Machine-learning estimates for materials that may not exist.

We ran ML-r2SCAN+rVV10 with HSE06 band edges on a Mg$_3$Sb$_2$(0001) (P-3m1)/PbS(100) (Fm-3m) heterostructure and found that its valence offset (film less substrate) is 0.75 eV. When a (0001)-oriented surface of Cu$_3$VSc$_2$ [No. 194] is calculated with ML-r²SCAN, the work function is 3.25 eV.